PSe2 (P-3m1, no. 164), Se vacancy hopping, path: the easiest by ML-r²SCAN+rVV10 on a learned potential's paths -> migration barrier 0.79 eV
YCrTeO6 (P-31c, no. 163), Y vacancy hopping, ion charge: 3, path: the easiest by ML-HSE06 on a learned potential's paths -> migration barrier 3.58 eV